Properties predicted by machine learning for real and hypothetical materials:

Within ML-r2SCAN+rVV10, MgP2(101) surface (space group P4_32_12) is found to have an ionization energy of 4.65 eV.

Sn3O3N2(11-2) surface (space group C2/c) was studied in ML-r2SCAN meta-GGA, where its ionization energy equals 6.05 eV.